ML-r²SCAN with HSE06's shift predicts that amorphous Si54Ta29Ge17 oxide (remark: a learned potential made the glass; this method failed a lab check) has a predicted optical band gap (Tauc) of 5.35 eV.

ML-r²SCAN with HSE06's shift predicts that a-W0.93Hf0.07O1.172N1.172 (remark: a learned potential made the glass; this method failed a lab check) has a predicted optical band gap (Tauc) of 2.88 eV.

ML-r²SCAN with HSE06's shift predicts that amorphous 58.7Al2O3–22.2HfO2–19SiO2 (mol%) (remark: a learned potential made the glass; this method failed a lab check) has a predicted optical band gap (Tauc) of 6.03 eV.

ML-r²SCAN with HSE06's shift gives a-Ge11Te63Se26 (remark: a learned potential made the glass; this method failed a lab check) a predicted optical band gap (Tauc) of 0.72 eV.

ML-r²SCAN with HSE06's shift predicts that amorphous 82.4MgO–14.1La2O3–3.5Na2O (mol%) (remark: a learned potential made the glass; this method failed a lab check) has a predicted optical band gap (Tauc) of 4.82 eV.

ML-r²SCAN with HSE06's shift gives amorphous Mo66In34 oxide (remark: a learned potential made the glass; this method failed a lab check) a predicted optical band gap (Tauc) of 3.93 eV.

ML-r²SCAN with HSE06's shift gives amorphous 78.8SiO2–16.4P2O5–4.8Y2O3 (mol%) (remark: a learned potential made the glass; this method failed a lab check) a predicted optical band gap (Tauc) of 7.09 eV.

ML-r²SCAN with HSE06's shift gives amorphous Fe54Y46 oxynitride with 18% N (remark: a learned potential made the glass; this method failed a lab check) a predicted optical band gap (Tauc) of 3.55 eV.

ML-r²SCAN with HSE06's shift gives amorphous 67.4HfO2–25.7SiO2–7Y2O3 (mol%) (remark: a learned potential made the glass; this method failed a lab check) a predicted optical band gap (Tauc) of 5.73 eV.

ML-r²SCAN with HSE06's shift gives a-Si0.58Al0.42O1.324N0.311 (remark: a learned potential made the glass; this method failed a lab check) a predicted optical band gap (Tauc) of 5.76 eV.

ML-r²SCAN with HSE06's shift predicts that amorphous P58K42 oxide (remark: a learned potential made the glass; this method failed a lab check) has a predicted optical band gap (Tauc) of 6.56 eV.

ML-r²SCAN with HSE06's shift gives amorphous Bi93W7 oxynitride with 33% N (remark: a learned potential made the glass; this method failed a lab check) a predicted optical band gap (Tauc) of 2.35 eV.

ML-r²SCAN with HSE06's shift predicts that a-Al0.76Si0.16B0.08O0.725N0.57 (remark: a learned potential made the glass; this method failed a lab check) has a predicted optical band gap (Tauc) of 4.75 eV.

ML-r²SCAN with HSE06's shift gives amorphous 85ZrO2–15SrO (mol%) (remark: a learned potential made the glass; this method failed a lab check) a predicted optical band gap (Tauc) of 5.17 eV.

ML-r²SCAN with HSE06's shift gives a-Si0.61Ge0.39O1.479N0.347 (remark: a learned potential made the glass; this method failed a lab check) a predicted optical band gap (Tauc) of 4.67 eV.

ML-r²SCAN with HSE06's shift predicts that a-Si0.94Zr0.03B0.03O0.377N1.072 (remark: a learned potential made the glass; this method failed a lab check) has a predicted optical band gap (Tauc) of 3.95 eV.